# Predictions of a model fitted to DFT for possibly hypothetical materials (not simulated directly)

Q: What does ML-r2SCAN+rVV10 with HSE06 band edges give for Fm-3m PbS(100) on P4/nmm PrOBr(001) (remark: 4f levels left out)?
A: The band offset VBM(PbS) − VBM(PrOBr) is 3.32 eV.

Task: estimate the ML-DFT (r2SCAN) result for Co₃AlSc₃B₂ (No. 12).
Answer: r2SCAN plasma frequency 2.37 eV

Task: estimate the ML-HSE06 with spin–orbit coupling result for the GaSb₀.₁₈₇₅As₀.₈₁₂₅–In₀.₃₁₂₅Ga₀.₆₈₇₅As₀.₁₂₅P₀.₈₇₅ heterointerface, coherently strained to (001)-oriented GaAs (remark: this method failed a lab check).
Answer: band offset CBM(In₀.₃₁₂₅Ga₀.₆₈₇₅As₀.₁₂₅P₀.₈₇₅) − CBM(GaAs₀.₈₁₂₅Sb₀.₁₈₇₅) 0.22 eV

Task: estimate the ML-r2SCAN+rVV10 with HSE06 band edges result for rhombohedral CaSnF₆(011̄2) covered by tetragonal In(101) (remark: this method failed a lab check).
Answer: n-type barrier height 0.70 eV

Task: estimate the ML-r2SCAN+rVV10 result for NiSr₂P₂ (No. 12).
Answer: B_0 63 GPa

Q: What does ML-r2SCAN with HSE06 band edges give for Co on the Ta site in Ta₂Be₃N₄ (No. 194) (remark: further charges may be stable)?
A: The (+/0) CTL above the VBM is 0.17 eV.

Q: What does ML-r2SCAN+U+rVV10 give for TiGe₆WMoF₂₄ (No. 1)?
A: The enthalpy of formation is -2.54 eV per atom.

Q: What does ML-DFT (r2SCAN) give for the (130) facet of HfZnCa₂S₅ (No. 36) (from the bulk band edges)?
A: The ionization potential is 5.75 eV.

Task: estimate the ML-DFT (r2SCAN) result for amorphous La₄₀N₆₀ (density 2.384 g/cm³) (remark: a learned potential made the glass).
Answer: static dielectric constant ε_0 22.0

Q: What does ML-DFT (r2SCAN) give for Fe as a dilute alloying solute in Al?
A: The dissolution energy from the elemental solute is -0.44 eV.

Q: What does an ML model of the study of adsorption in HSE06+D4 (starting from r2SCAN's structures) give for the (001) facet of Rh₃In₄TaO₁₂ (No. 12)?
A: The adsorption energy ΔE_F calculated with HSE06+D4 is -0.28 eV.

Q: What does ML-r2SCAN with HSE06 band edges give for ScGa/Ge(001) (remark: this method failed a lab check)?
A: The n-type barrier height is 0.32 eV.

Task: estimate the ML-r2SCAN+U result for NiSb₂O₆ (No. 162) (remark: without LO-TO splitting).
Answer: highest optical phonon frequency at Γ 694 cm^-1

Q: What does an ML model of a dielectric-dependent hybrid with spin–orbit coupling give for the Sr₀.₅Ba₀.₅ZrO₃–PbSnO₃ heterointerface, coherently strained to (001)-oriented PbSnO₃ (remark: this method failed a lab check)?
A: The band offset VBM(Ba₀.₅Sr₀.₅ZrO₃) − VBM(PbSnO₃) is -0.99 eV.

Q: What does ML-r2SCAN+rVV10 with HSE06 band edges give for an Ag(110) contact to SnSe₂ monolayer (remark: this method failed a lab check)?
A: The n-type barrier height is 0.02 eV.

Task: estimate the ML-DFT (r2SCAN) result for MgZn4Ge2Ir (Fm-3m).
Answer: modulus of elasticity in shear 26.9 GPa

Task: estimate the ML-r2SCAN+rVV10 result for amorphous Sn70In23Zr7 oxide (remark: a learned potential made the glass).
Answer: volumetric mass density 6.56 g/cc

Q: What does ML-r2SCAN+rVV10 give for amorphous Hf53Al40Zr7 oxide (remark: a learned potential made the glass)?
A: The Young's modulus is 154 GPa.

Task: estimate the ML-r2SCAN with HSE06's shift result for amorphous Ta₃₀Se₆₂As₈ (remark: a learned potential made the glass; this method failed a lab check).
Answer: predicted E_g (Tauc) 1.91 eV

Task: estimate the ML-DFT (r2SCAN) result for Rh₂CoMn₃ (No. 123).
Answer: B_0 177 GPa

Task: estimate the ML-r2SCAN with HSE06's shift result for amorphous 42.9Ta₂O₅–30HfO₂–27.1BaO (mol%) (remark: a learned potential made the glass; this method failed a lab check).
Answer: predicted E_g (Tauc) 4.90 eV

Task: estimate the ML-RPBE result for the (100) facet of NbZr₃K₂C₂S₄ (No. 25).
Answer: DFT-RPBE adsorption energy E_ads of S -0.74 eV

Task: estimate the ML-DFT (r2SCAN) result for Ga₂HgHf (No. 139).
Answer: electrical resistivity at 300 K 19.9 uOhm cm

Task: estimate the ML-r2SCAN+rVV10 result for cubic K₂Se(111) on top of cubic ZnGa₂O₄(111), coincidence cell 3 (remark: this method failed a lab check).
Answer: W_sep 1.82 J m⁻²